| Crystal | Space group | Theory | Elastic tensor component C12 [GPa] |
|---|---|---|---|
| monoclinic C₁₂H₁₅NO₅S | #11 | ML-r2SCAN+rVV10 | 9 |
| trigonal AcMgPuO₆ | #149 | ML-r2SCAN+U | 98 |
| tetragonal Te₂VRh | #123 | ML-r²SCAN | 34 |
| rhombohedral Ir₃Sn₄ | #166 | ML-r²SCAN | 131 |
| rhombohedral Ba₄Al₈VZn₂Sn | #166 | ML-r²SCAN | 26 |
| trigonal Mg₂₇Zr₆Ti₃Cr₃Rh | #156 | ML-r²SCAN | 32 |
| tetragonal Tm₂Cd₂GaAgS₇ | #115 | ML-r²SCAN | 47 |
| orthorhombic H₂Gd(YO₃)₂Cl | #43 | ML-r²SCAN | 60 |
| Ta2MnV3 | R32 | ML-r²SCAN | 156 |
| cubic Ca₃Pt₄Sn₁₃ | #223 | ML-r²SCAN | 54 |
| Ca2Fe3Sn3Te8 | P42/mnm | ML-r2SCAN+rVV10 | 31 |
| La2SiO5 | Cmc21 | ML-r²SCAN | 73 |
| triclinic PrTm₃Hf₁₂N₁₂O₁₂ | #2 | ML-r²SCAN | 131 |
| TlFeF4 | C2/c | ML-r2SCAN+U | 27 |
| Pd4Ge3Sn | Pm | ML-r²SCAN | 114 |
| InSbH6 | P63mc | ML-r²SCAN | 8 |
| tetragonal V₃PdIn | #107 | ML-r²SCAN | 100 |
| orthorhombic Ba₃NiAs₄ | #71 | ML-r2SCAN+rVV10 | 27 |
| Ga2BaO(BO3)2 | R32 | ML-r2SCAN+U | 86 |
| tetragonal TbCu₂Si₂ | #139 | ML-r²SCAN | 57 |
| Dy4Mn2V3Si8Ni2Rh5 | Pm | ML-r²SCAN | 93 |
| cubic CaPrGa₃O₇ | #216 | ML-r²SCAN | 116 |
| Ta2MoPd | P4mm | ML-r²SCAN | 181 |
| orthorhombic LaRuNi | #62 | ML-r²SCAN | 94 |